Surrogate-model predictions

- ZrTe(10-11) (P-6m2) on AlNbO4(110) (C2/m): ML-estimated r²SCAN+rVV10 (remark: this method failed a lab check: work of separation) ideal work of separation 1.6 J/m^2
- Fm-3m YH2(110) on Im-3m K(100): ML-estimated r²SCAN+rVV10 ideal work of separation 0.63 J/m^2
- Fm-3m LuS(100) on R-3m LiPb(10-11): ML-estimated r²SCAN+rVV10 ideal work of separation 0.99 J/m^2
- V(111) (Im-3m) on SiC(100) (F-43m): ML-estimated r²SCAN+rVV10 (remark: this method failed a lab check: work of separation) ideal work of separation 6.09 J/m^2
- GeAsSe(001) (Pnna) on NdBO3(101) (Pnma): ML-estimated r²SCAN+rVV10 ideal work of separation 0.35 J/m^2
- Os(10-10) (P63/mmc) on LuPO4(100) (I41/amd): ML-estimated r²SCAN+rVV10 (remark: this method failed a lab check: work of separation) ideal work of separation 0.87 J/m^2
- P6/mmm YCu5(10-10) on Cmc21 Rb2S3(100): ML-estimated r²SCAN+rVV10 (remark: this method failed a lab check: work of separation) ideal work of separation 2.44 J/m^2
- Ru(10-10) (P63/mmc) on Cs2P3(111) (Fmmm): ML-estimated r²SCAN+rVV10 (remark: this method failed a lab check: work of separation) ideal work of separation 1.96 J/m^2
- Cu(100) (Fm-3m) on HoTl(110) (Pm-3m): ML-estimated r²SCAN+rVV10 ideal work of separation 2.68 J/m^2
- NbB(010) (Cmcm) on NbAs(001) (I41md): ML-estimated r²SCAN+rVV10 ideal work of separation 4.31 J/m^2
- YP(100) (Fm-3m) on AlInAs2(001) (P-4m2) [zincblende (100)]: ML-estimated r²SCAN+rVV10 (remark: this method failed a lab check: work of separation) ideal work of separation 1.19 J/m^2
- Ti3AlC(110) (Pm-3m) on SrIn2P2(10-10) (P63/mmc): ML-estimated r²SCAN+rVV10 (remark: this method failed a lab check: work of separation) ideal work of separation 1.86 J/m^2
- Ca(001) on LiYF4(112) (scheelite structure): ML-estimated r²SCAN+rVV10 (remark: this method failed a lab check: a work of adhesion's change between two substrates) ideal work of separation 0.64 J/m^2
- LiPb(01-12) (R-3m) on TaS3(10-1) (P21/m): ML-estimated r²SCAN+rVV10 ideal work of separation 0.72 J/m^2
- I-4 Zr3Te(100) on F-43m AlAs(100): ML-estimated r²SCAN+rVV10 (remark: this method failed a lab check: work of separation) ideal work of separation 2.75 J/m^2
- I4/mmm VNi3(101) on P6222 NbSi2(10-10): ML-estimated r²SCAN+rVV10 ideal work of separation 5.02 J/m^2
- YPd3(110) (Pm-3m) on HfO2(110) (Fm-3m): ML-estimated r²SCAN+rVV10 (remark: this method failed a lab check: work of separation) ideal work of separation 1.6 J/m^2
- MoO2(101) (P42/mnm) on Nb5Ge3(101) (I4/mcm): ML-estimated r²SCAN+rVV10 ideal work of separation 3.38 J/m^2
- P63/mcm Hf5Al3N(10-10) on Pnma NdRhO3(001): ML-estimated r²SCAN+rVV10 (remark: this method failed a lab check: work of separation) ideal work of separation 4.78 J/m^2
- Fm-3m HfC(100) on P-3m1 NiTe2(0001): ML-estimated r²SCAN+rVV10 ideal work of separation 0.95 J/m^2
- MgCu2(100) (Fd-3m) on SiO2(001) (P41212): ML-estimated r²SCAN+rVV10 (remark: this method failed a lab check: work of separation) ideal work of separation 2.99 J/m^2
- YNiSb(110) (F-43m) on La3TaO7(001) (Cmcm): ML-estimated r²SCAN+rVV10 ideal work of separation 1.49 J/m^2
- ScSi(010) (Cmcm) on ZnS(10-10) (P63mc) [4H polytype]: ML-estimated r²SCAN+rVV10 (remark: this method failed a lab check: work of separation) ideal work of separation 1.51 J/m^2
- RbHoSe2(11-20) (R-3m) on KZnF3(100) (Pm-3m): ML-estimated r²SCAN+rVV10 ideal work of separation 0.89 J/m^2